Rough figures, taken from calculations and perturbed at random

{"formula": "β-Ga2O3", "case": "substitutional Al on the Ga sublattice next to a Ga interstitial", "xc": "approximate HSE06", "pair binding energy for a Fermi level at the host's own trapped hole's level [eV]": 0.02}
{"formula": "α-Al2O3", "case": "Ga on Al's site next to N on O's site", "xc": "approximate HSE06", "binding energy (positive if they attract) (between neutral defects) [eV]": 0.12}